ML-r2SCAN meta-GGA predicts that a neutral Be vacancy (V_Be) in tetragonal BeLi2GeSe4 in I-4 (Be-rich limit) has an E_form of 3.78 eV.
ML-r²SCAN+U gives a neutral O vacancy in SnVO2 in C2/m (O-rich) an E_form of 4.54 eV.
ML-r2SCAN meta-GGA gives a neutral Se vacancy (V_Se) in orthorhombic ScCuSe in Pbcn (Se-rich limit) an E_form of 3.71 eV.
ML-r2SCAN meta-GGA gives a neutral O vacancy (V_O) in monoclinic Ni3SiO10P2 in P21/m (O-rich limit) an E_form of 4.50 eV.
ML-r2SCAN meta-GGA predicts that a neutral Sc vacancy (V_Sc) in orthorhombic BiReSc2N2 in Cmc21 (Sc-rich limit) has an E_form of 4.15 eV.
ML-r2SCAN meta-GGA predicts that a neutral Fe vacancy (V_Fe) in tetragonal Al2CoFe in I4/mmm (Fe-rich limit) has an E_form of 0.68 eV.
ML-r2SCAN meta-GGA predicts that a neutral Cu vacancy (V_Cu) in tetragonal Pb2NiCuS4 in I-42m (Cu-rich limit) has an E_form of 0.91 eV.
ML-r2SCAN meta-GGA gives a neutral As vacancy in Cu3Mg3(AsO4)4 in P21/c (As-rich) an E_form of 8.29 eV.
ML-r²SCAN+rVV10 predicts that a neutral Tl vacancy (V_Tl) in tetragonal CsTlBr4 (cesium tetrabromothallate(III)) in I4mm (Tl-rich limit) has an E_form of 3.30 eV.
ML-r2SCAN meta-GGA predicts that a neutral B vacancy (V_B) in tetragonal BaB4 in P4/mbm (B-rich limit) has an E_form of 2.87 eV.
ML-r²SCAN+rVV10 gives a neutral S vacancy in CdZnS2 in P-4m2 (S-rich) an E_form of 3.05 eV.
ML-r2SCAN meta-GGA predicts that a neutral Te vacancy (V_Te) in orthorhombic Ti4Sr4Te11 in Amm2 (Te-rich limit) has an E_form of 1.92 eV.
ML-r²SCAN+U predicts that a neutral O vacancy in La2CrO5 in Pnma (O-rich) has an E_form of 3.91 eV.
ML-r²SCAN+U predicts that a neutral O vacancy (V_O) in orthorhombic Ti4Nd3O12 in Pnma (O-rich limit) has an E_form of 5.91 eV.
ML-r²SCAN+rVV10 predicts that a neutral Zn vacancy (V_Zn) in tetragonal ZnCd2Mg2Te5 in I-4m2 (Zn-rich limit) has an E_form of 3.01 eV.
ML-r2SCAN meta-GGA gives a neutral Al vacancy in Al4Mg2O in Fd-3m (Al-rich) an E_form of 0.23 eV.